Estimated by a model fitted to DFT

We ran ML-predicted r2SCAN+rVV10 on P63/mmc VP(10-10) on Fm-3m NdSb(100) and found that its work per unit area to separate the interface into two free surfaces is 1.4 J/m^2.